Estimates, from a fitted model

For each compound: ML-estimated thermal conductivity [W/(m K)]; ML-estimated formation energy [eV/atom]
TiRhSb [#216] = 14 -0.88
MnTe3P = 3.4 -0.26
Sn3B4O12 = 9 -2.29
Rb2Ca2Ni4GeP6 = 9 -0.71
Li9BiSe6 = 1.1 -1.15
NaLi3Te2 = 2.1 -1.16
H2ZrTeO6 [#146] = 3.8 -1.90
Nd5Y11O24 = 4.6 -3.87
BaTeH4O6 = 1.2 -1.56
Ba3Hf2Se7 = 0.71 -1.93
EuFeSb = 2.5 -0.66
As6.8Ge1.2Se8.1 = 0.9 -0.16
AuAlSe2 = 1.1 -0.62
NaLuAg6W2S11 = 0.45 -0.65
Co2Si0.57Ge0.43 = 12 -0.33
CoTe5 = 1.4 -0.09